Estimates, from a fitted model

For each compound: ML-estimated enthalpy of formation ΔH_f [eV/at.]; ML-estimated shear modulus [gigapascals]; ML-estimated melting temperature T_m [K]; ML-estimated highest optical phonon frequency [cm-1]; ML-estimated Debye temperature [kelvin]
Fe8GeTe6, -0.14, 20.9, 1146, 280, 209
Cl6GaNaRb2, -1.98, 11.6, 796, 320, 217
AlCu4Cd intermetallic, -0.13, 44.9, 1087, 320, 305
magnesium lead bromide Mg3PbBr10, -1.40, 8.5, 667, 280, 148
B0.75In0.25, 0.13, 79, 1534, 1100, 498
Tl8GeS6, -0.38, 8.9, 745, 330, 119
LiY2I7Cl2, -1.58, 6.8, 766, 280, 125
sodium nickel chloride Na2NiCl4, -1.64, 12.6, 844, 330, 262